Surrogate-model predictions

ML-predicted HSE06 predicts that a defect pair of the Ga self-interstitial and a Ta-for-Ga substitution in monoclinic Ga₂O₃ has a binding energy (positive if they attract) (Fermi level at the conduction band's bottom) of 0.69 eV. ML-predicted r2SCAN gives diffusion of interstitial Br in bixbyite Sc₂O₃ [Ia3̄] (triply positive) a migration barrier of 1.95 eV. estimated HSE06 gives a defect pair of N in an interstitial position and a substitutional Pd dopant in c-Si a binding energy (positive if they attract) (Pd_Si(0) + N_i(0) → Pd_Si–N_i(0)) of 1.4 eV. ML-estimated HSE06 predicts that F on O's site next to W on Si's site in Si2N2O [Cmc21] has a binding energy (positive if they attract) (Fermi level at mid-gap) of 1.21 eV. ML-HSE06 gives Sc on Zr's site next to interstitial Li in HfZrO4 [Pc] (an ordered alloy) a binding energy (positive if they attract) (Fermi level at the host's own trapped hole's level) of 0.08 eV. estimated HSE06 predicts that a defect pair of a Zr-for-Ga substitution and antisite As on the Ga sublattice in ZB GaAs (remark: shallow levels aren't counted) has a transition level above valence band (+2/+1) of 0.43 eV. estimated HSE06 gives a defect pair of a Ca-for-Si substitution and an Al-for-Si substitution in quartz (SiO₂) [P3₂21] (remark: shallow levels aren't counted) a transition level below conduction band (+1/0) of 6.67 eV. ML-HSE06 predicts that a defect pair of N in an interstitial position and a W-for-Mo substitution in 2H-MoS₂ has a binding energy (positive if they attract) (W_Mo(0) + N_i(0) → W_Mo–N_i(0)) of 0.11 eV. ML-predicted HSE06 gives a defect pair of an In-for-Zr substitution and a C-for-O substitution in m-ZrO₂ a binding energy (positive if they attract) (C_O(+6) + In_Zr(-1) → C_O–In_Zr(+5)) of 1.72 eV. ML-estimated HSE06 gives a defect pair of the N self-interstitial and a K-for-Ga substitution in α-GaN a binding energy (positive if they attract) (Fermi level at the conduction band's bottom) of -0.06 eV. estimated HSE06 predicts that a defect pair of antisite N on the B sublattice and a F-for-N substitution in h-BN [P6₃/mmc] has a binding energy (positive if they attract) (between neutral defects) of 3.41 eV. ML-predicted r2SCAN gives diffusion of interstitial Mo in rutile GeO₂ [P4₂/mnm] (singly positive) a migration barrier of 1.48 eV.